Rough figures, taken from calculations and perturbed at random

approximate HSE06 predicts that the 0 state of the Sb interstitial in bulk 2H-WSe2 (unpaired electrons: 1) (remark: r2SCAN's barrier changed by -0.13 eV from the smaller supercell to the larger, so it may not be converged in the cell's size) has a migration energy (within the (0 0 1) plane) of 0.54 eV. approximate r2SCAN gives N hopping via vacancies in SiC (P63mc) (4H, on Si's site, paired with a vacancy of Si, charge -2, unpaired electrons: 1) an energy barrier for diffusion (excluding formation) (within the (0 0 1) plane) of 5.86 eV. approximate HSE06 predicts that a nearest-neighbor pair of N at an O site and substitutional F on the O sublattice in polar orthorhombic HfO2 has a transition level above valence band (+4/+2) of 1.37 eV. approximate HSE06 gives Mg on Zn's site next to interstitial F in crystalline InGaZnO4, with Ga and Zn ordered in rows (remark: Mg_Zn–F_i(+1) can rearrange into a lower defect; Mg_Zn–F_i can rearrange into a lower defect; the host may rearrange around Mg_Zn–F_i(+1); F_i(+1) can rearrange into a lower defect; F_i can rearrange into a lower defect) a complex binding energy for total charge +1 of 0.32 eV.